Estimated by a model fitted to DFT

At the ML-estimated r2SCAN+rVV10 level, TiO₂(110) (rutile structure) covered by Os(0001) (remark: this method failed a lab check: a work of adhesion's change between two substrates) shows an ideal work of separation (W_sep) of 1.37 J m⁻². According to ML-estimated r2SCAN+rVV10, cubic NiAl(110) on top of orthorhombic BeSiN₂(010) (remark: this method failed a lab check: work of separation) has a separation work of 2.05 J m⁻². At the ML-estimated r2SCAN+rVV10 level, cubic GeTe(110) on top of cubic Li₂AgSb(110) shows a separation work of 0.63 J m⁻². At the ML-estimated r2SCAN+rVV10 level, orthorhombic Nb₂B₃(010) on top of tetragonal SnF₄(001) (remark: this method failed a lab check: work of separation) shows a separation work of 2.66 J m⁻². According to ML-estimated r2SCAN+rVV10, WC-type ZrTe(101̄0) on top of hexagonal Mg(0001) has a separation work of 0.63 J m⁻². According to ML-estimated r2SCAN+rVV10, tetragonal Nb₅Si₃(110) on top of orthorhombic NbB(010) has a separation work of 4.23 J m⁻². According to ML-estimated r2SCAN+rVV10, cubic Ir₃Ge₇(100) on top of tetragonal V₈N(100) has a separation work of 3.95 J m⁻². At the ML-estimated r2SCAN+rVV10 level, tetragonal HfSiS(001) on top of fcc Ag(100) shows a separation work of 0.87 J m⁻². At the ML-estimated r2SCAN+rVV10 level, hexagonal Zr(101̄0) on top of tetragonal RbAlF₄(001) (remark: this method failed a lab check: work of separation) shows a separation work of 0.23 J m⁻². According to ML-estimated r2SCAN+rVV10, hexagonal Dy(101̄0) on top of hexagonal VB₂(101̄1) has a separation work of 3.4 J m⁻². At the ML-estimated r2SCAN+rVV10 level, fluorite-type NiSi₂(111) on top of cubic LiBr(100) (remark: this method failed a lab check: work of separation) shows a separation work of 0.28 J m⁻². At the ML-estimated r2SCAN+rVV10 level, Fm-3m HoS(100) on Pnma CaTiO3(010) (remark: this method failed a lab check: work of separation) shows a separation work of 2.63 J m⁻². At the ML-estimated r2SCAN+rVV10 level, hexagonal MoN(112̄0) on top of cubic TaIr₃(111) shows a separation work of 4.47 J m⁻². According to ML-estimated r2SCAN+rVV10, Fm-3m K2S(110) on Fm-3m AgBr(100) has a separation work of 0.78 J m⁻². According to ML-estimated r2SCAN+rVV10, P63/mmc PdTe(10-10) on Fm-3m Pt(110) has a separation work of 2.54 J m⁻². At the ML-estimated r2SCAN+rVV10 level, Im-3m Fe(111) on Fm-3m NaBr(100) (remark: this method failed a lab check: work of separation) shows a separation work of 0.48 J m⁻². At the ML-estimated r2SCAN+rVV10 level, C15 MgCu₂(111) on top of rhombohedral Bi₂Te₂Se(0001) (remark: this method failed a lab check: work of separation) shows a separation work of 1.02 J m⁻². According to ML-estimated r2SCAN+rVV10, RuAl(110) on CoO-ended PtCoO2(01−11) (delafossite structure) (remark: this method has passed no lab check, and failed one on pairs that react) has an ideal work of separation (W_sep) of 2.87 J m⁻². According to ML-estimated r2SCAN+rVV10, antifluorite Rh₂P(100) on top of orthorhombic Ru₅Si₃(110) has a separation work of 4.93 J m⁻². At the ML-estimated r2SCAN+rVV10 level, Al₂O₃(100) (β-gallia structure) covered by Ga(010) (remark: this method failed a lab check: a work of adhesion's change between two substrates) shows an ideal work of separation (W_sep) of 0.33 J m⁻². According to ML-estimated r2SCAN+rVV10, tetragonal CuAl₂(101) on top of cubic PbTe(111) (remark: this method failed a lab check: work of separation) has a separation work of 0.74 J m⁻². According to ML-estimated r2SCAN+rVV10, R-3m MoB2(10-14) on P-3m1 Sc2C(0001) has a separation work of 3.38 J m⁻². At the ML-estimated r2SCAN+rVV10 level, body-centered tetragonal In(001) on top of B2 HoRh(111) shows a separation work of 2.72 J m⁻². At the ML-estimated r2SCAN+rVV10 level, Pnma Ni2Si(101) on P63/mmc AuSn(10-10) shows a separation work of 2.07 J m⁻².